formula & space group & case & functional & remark & result \\
\hline
InGe$_2$Se & P$\bar{3}$m1, #164 & carriers: both & ML-HSE06 with spin-orbit coupling where it matters, averaged at 300 K, over all directions & - & average effective mass of holes with the HSE06 hybrid functional 0.26 mₑ \\
amorphous Ni$_{69}$Zr$_{26}$La$_5$ & - & - & ML-r2SCAN & a learned potential made the glass & energy of formation -0.3 eV/atom \\
body-centered cubic K(111) on an orthorhombic Ag$_2$GeS$_3$(100) substrate & - & - & ML-r2SCAN+rVV10 with HSE06 band edges & this method failed a lab check & electron injection barrier 0.1 eV \\
LiRhPO$_4$F & C2/c, #15 & - & ML-r2SCAN & - & hole effective mass 4 mₑ \\